Compound  Space group  Case  Theory  Remark  Result
Fe in Au at 600 K  -  -  ML-DFT (r2SCAN)  -  free energy of solute segregation to grain boundaries -0.10 eV
Bi2Hf6Ir  P-62m, hexagonal  -  ML-DFT (r2SCAN)  -  bulk elastic modulus 127 GPa
RhP$_3$O$_9$  P2$_1$/m  -  ML-DFT (r2SCAN)  without LO-TO splitting  highest phonon wavenumber at q = 0 (without LO–TO splitting) 1314 cm^-1
Fm$\bar{3}$m Al(100)/I4$_1$/amd YPO$_4$(100) Schottky contact, coincidence cell 2  -  -  ML-r²SCAN+rVV10 with HSE06 band edges  this method failed a lab check  n-type Schottky barrier height 2.77 eV
(10$\bar{1}$1)-oriented YAl$_{11}$N$_{12}$ surface  P3m1  -  ML-r²SCAN+rVV10  -  surface energy σ 2.34 J/m2
monolayer GaSe on Cu3Au(111)  -  -  ML-r²SCAN+rVV10 with HSE06 band edges  this method failed a lab check  n-type Schottky barrier height 0.77 eV
R-3m B(10-11) on Cmc21 SrBi2Ta2O9(100)  -  -  ML-r²SCAN+rVV10 with HSE06 band edges  -  VBM of the film relative to the substrate 2.78 eV
CaTe  F-43m  Te vacancy  ML-DD-RSH-CAM  further charges may be stable  (0/-) level relative to the valence band maximum 4.14 eV